Surrogate-model predictions

SiTe2(0001)/Sb2Te3(0001)
functional: ML-predicted r2SCAN+rVV10
remark: this method failed a lab check: work of separation
W_sep: 0.25 J/m^2

Ta2N(10-10)/MgCu2(110)
functional: ML-predicted r2SCAN+rVV10
W_sep: 3.36 J/m^2

RbF(100)/FeS2(100)
functional: ML-predicted r2SCAN+rVV10
W_sep: 0.34 J/m^2

W(110)/WSi-terminated W5Si3(110) (W5Si3 type) stack
functional: ML-predicted r2SCAN+rVV10
remark: this method has passed no lab check, and failed one on pairs that react
W_sep: 5.11 J/m^2